Estimated by a model fitted to DFT

{"compound": "4H-SiC", "space_group": "P63mc", "system": "nearest-neighbour pair of one Bi atom in place of a host C atom and Au on the C sublattice", "method": "ML-estimated HSE06", "energy released by the reaction Au_C(+1) + Bi_C(+1) → Au_C–Bi_C(+2) [eV]": 0.36}
{"compound": "zinc-blende ZnTe", "system": "Zr(i) in charge state +4", "method": "ML-estimated r2SCAN", "migration barrier [eV]": 1.71}
{"compound": "bixbyite In2O3", "system": "extra Cr atom between lattice sites directly beside the Sn-on-In substitution", "method": "ML-HSE06", "binding energy at E_F = mid-gap [eV]": -0.79}
{"compound": "InGaAs2", "system": "Ru in interstitial configuration, q = +2, ordered zinc-blende", "method": "ML-predicted r2SCAN", "diffusion barrier [eV]": 0.86}
{"compound": "diamond cubic Si", "space_group": "Fd-3m", "system": "Cr_i interstitial beside Cr at a Si site", "method": "estimated HSE06", "binding energy (positive if they attract) (Fermi level at the conduction band's bottom) [eV]": 0.81}
{"compound": "α-Al2O3", "system": "Cl at an interstitial site with one Co atom in an interstitial position as its nearest neighbour", "method": "estimated HSE06", "binding energy (positive if they attract) (Cl_i(-1) + Co_i(+1) → Cl_i–Co_i(0)) [eV]": 1.13}
{"compound": "α-quartz SiO2", "system": "single O interstitial directly beside one Nb atom in place of a host Si atom", "method": "surrogate HSE06", "binding energy with the Fermi level at the conduction band's bottom [eV]": -0.32}
{"compound": "AlAs", "system": "Se_i^0, zinc-blende", "method": "estimated r2SCAN", "kinetic barrier to long-range diffusion [eV]": 1.18}
{"compound": "monoclinic HfO2", "system": "substitutional B on the Hf site with the Nb_Hf substitutional defect as its nearest neighbour", "method": "ML-estimated HSE06", "remark": "shallow levels aren't counted", "+2/+1 thermodynamic level (from VBM) [eV]": 0.47}
{"compound": "wurtzite AlN", "system": "K on Al's site next to Zr on Al's site", "method": "ML-predicted HSE06", "remark": "shallow levels aren't counted", "transition level above valence band (+1/0) [eV]": 1.26}
{"compound": "GaP", "system": "N_P–V_P pair in the -1 charge state, zinc-blende", "method": "ML-r2SCAN", "energy barrier for diffusion (excluding formation) [eV]": 2.83}
{"compound": "rutile SnO2", "space_group": "P42/mnm", "system": "first-neighbour pair formed by the Ti_Sn substitutional defect and C at a site normally held by O", "method": "ML-estimated HSE06", "fixed-charge binding energy for C_O(+4) + Ti_Sn(0) → C_O–Ti_Sn(+4) [eV]": 0.89}
{"compound": "monoclinic ZrO2", "system": "Be_Zr–V_Zr pair carrying total charge -6", "method": "ML-predicted r2SCAN", "kinetic barrier to long-range diffusion [eV]": 2.06}
{"compound": "zinc-blende CdTe", "system": "La substituting for Cd and K at an interstitial site side by side", "method": "ML-HSE06", "binding energy (positive if they attract) (La_Cd(+1) + K_i(+1) → La_Cd–K_i(+2)) [eV]": -0.24}
{"compound": "zinc-blende SiGe", "system": "platinum in place of one germanium atom next to selenium substituting for germanium, an ordered alloy", "method": "ML-estimated HSE06", "binding energy (positive if they attract) (Pt_Ge(-1) + Se_Ge(0) → Pt_Ge–Se_Ge(-1)) [eV]": 0.79}
{"compound": "GeO2", "space_group": "P3121", "system": "W migration by the interstitial mechanism, α-quartz, charge +3", "method": "ML-r2SCAN", "rate-limiting migration barrier [eV]": 1.35}
{"compound": "HfSiO4", "system": "interstitially diffusing P in charge state +1, zircon-type", "method": "surrogate r2SCAN", "kinetic barrier to long-range diffusion [eV]": 1.04}
{"compound": "Hf0.5Zr0.5O2 in hafnia's polar orthorhombic form, with Hf and Zr in alternate (001) planes", "system": "Al_Hf-Mn_i pair", "method": "ML-estimated HSE06", "remark": "shallow levels aren't counted", "ε(-2/-3) − E_V [eV]": 5.56}
{"compound": "β-Ga2O3", "system": "Ba on Ga's site next to interstitial Co", "method": "surrogate HSE06", "remark": "shallow levels aren't counted", "thermodynamic charge transition level (+1/0) from the valence band [eV]": 2.95}
{"compound": "CaF2", "space_group": "Fm-3m", "system": "Hf in interstitial configuration in the +1 charge state, fluorite-type", "method": "ML-HSE06", "migration barrier [eV]": 1.92}
{"compound": "wurtzite ZnO", "system": "Ni at a site normally held by Zn in the first coordination shell of Ag at a site normally held by Zn", "method": "estimated HSE06", "binding energy of the neutral pair [eV]": 0.22}
{"compound": "hexagonal GaN", "system": "Ti on Ga's site next to interstitial Co", "method": "ML-HSE06", "binding energy of the complex formed via Ti_Ga(0) + Co_i(+1) → Ti_Ga–Co_i(+1) [eV]": 0.41}
{"compound": "wurtzite BeO", "space_group": "P63mc", "system": "Li_Be-V_O complex", "method": "ML-predicted HSE06", "reaction energy gain for Li_Be(-1) + v_O(+2) → Li_Be–v_O(+1) [eV]": 2.39}
{"compound": "hcp Co", "system": "S_Co-V_Co pair", "method": "estimated r2SCAN", "energy barrier for diffusion (excluding formation) [eV]": 0.82}
{"compound": "zinc-blende ZnSe", "system": "Ga in place of one Zn atom next to Re replacing a Zn atom", "method": "ML-estimated HSE06", "pair binding energy (Ga_Zn(+1) + Re_Zn(+2) → Ga_Zn–Re_Zn(+3)) [eV]": -0.56}
{"compound": "diamond", "system": "Co_i-Fe_i pair", "method": "estimated HSE06", "Fermi-level-dependent binding energy at the conduction band's bottom [eV]": 1.8}
{"compound": "zircon (ZrSiO4)", "system": "Be on Zr's site next to Sn on Si's site", "method": "ML-estimated HSE06", "energy gain upon Be_Zr(-1) + Sn_Si(0) → Be_Zr–Sn_Si(-1) [eV]": 0.78}
{"compound": "germanium", "system": "Al_Ge-O_Ge pair", "method": "ML-HSE06", "binding energy (positive if they attract) (Fermi level at mid-gap) [eV]": 1.38}
{"compound": "hexagonal La2O3", "space_group": "P-3m1", "system": "Ga on O's site next to a vacancy of La", "method": "ML-HSE06", "remark": "shallow levels aren't counted", "position of the -3/-4 level above the VBM [eV]": 3.97}
{"compound": "zinc-blende InP", "system": "interstitial H atom in the -1 charge state", "method": "ML-estimated HSE06", "migration barrier [eV]": 1.15}
{"compound": "zinc-blende GaAs", "space_group": "F-43m", "system": "complex formed by In on the Ga site and a vanadium interstitial", "method": "estimated hybrid DFT (HSE06)", "association energy (neutral pair from neutral constituents, energy released on pairing) [eV]": 0.09}
{"compound": "bixbyite Y2O3", "system": "Ga_Y-N_i complex", "method": "ML-predicted HSE06", "pair binding energy at total charge +1 [eV]": 1.09}